Approximate values from a learned model (not simulated directly).

Calculations on Si₃Ge with an amorphous Ca₀.₈Nb₀.₂O₁.₁₁N₀.₁₂ overlayer with ML-r2SCAN with hybrid band edges (remark: a learned potential made the glass; this method failed a lab check) yield an electron tunneling barrier of 1.32 eV.